Neural-network predictions (not simulated directly)

compound & functional & remark & result \\
\hline
Al$_{0.375}$Ga$_{0.625}$As$_{0.8125}$Sb$_{0.1875}$/InGaAs (87.5% In) interface on a (001) GaAs substrate & ML-HSE06 + spin-orbit coupling & this method failed a lab check & CBO (In$_{0.875}$Ga$_{0.125}$As − Al$_{0.375}$Ga$_{0.625}$As$_{0.8125}$Sb$_{0.1875}$) -0.90 eV \\
MgSTe (25% Te)/SiGe (40.625% Ge) interface on a (001) Si substrate & ML-HSE06 + spin-orbit coupling & this method failed a lab check & CBO (Si$_{0.59375}$Ge$_{0.40625}$ − MgS$_{0.75}$Te$_{0.25}$) -0.30 eV \\
GaAs/SiGe (6.25% Ge) interface on a (001) Si$_{0.75}$Ge$_{0.25}$ substrate & ML-HSE06 + spin-orbit coupling & this method failed a lab check & CBO (Si$_{0.9375}$Ge$_{0.0625}$ − GaAs) -0.47 eV \\
Al$_{0.8125}$Ga$_{0.1875}$As$_{0.8125}$Sb$_{0.1875}$/InGaP (43.75% In) interface on a (110) GaAs$_{0.625}$Sb$_{0.375}$ substrate & ML-HSE06 + spin-orbit coupling & this method failed a lab check & CBO (In$_{0.4375}$Ga$_{0.5625}$P − Al$_{0.8125}$Ga$_{0.1875}$As$_{0.8125}$Sb$_{0.1875}$) -0.47 eV \\
In$_{0.1875}$Al$_{0.25}$Ga$_{0.5625}$As/In$_{0.4375}$Al$_{0.4375}$Ga$_{0.125}$As$_{0.0625}$P$_{0.9375}$ interface on a (001) GaP substrate & ML-HSE06 + spin-orbit coupling & this method failed a lab check & CBO (In$_{0.4375}$Al$_{0.4375}$Ga$_{0.125}$As$_{0.0625}$P$_{0.9375}$ − In$_{0.1875}$Al$_{0.25}$Ga$_{0.5625}$As) -0.17 eV \\
InAlAs (43.75% In)/InP interface on a (001) GaAs substrate & ML-HSE06 + spin-orbit coupling & this method failed a lab check & CBO (InP − In$_{0.4375}$Al$_{0.5625}$As) -0.37 eV \\
GaAsSb (62.5% Sb)/AlAsSb (75% Sb) interface on a (001) In$_{0.25}$Al$_{0.75}$As substrate & ML-HSE06 + spin-orbit coupling & this method failed a lab check & CBO (AlAs$_{0.25}$Sb$_{0.75}$ − GaAs$_{0.375}$Sb$_{0.625}$) 0.00 eV \\
InGaAs (62.5% In)/InGaAs (18.75% In) interface on a (001) InP substrate & ML-HSE06 + spin-orbit coupling & this method failed a lab check & CBO (In$_{0.1875}$Ga$_{0.8125}$As − In$_{0.625}$Ga$_{0.375}$As) 0.16 eV \\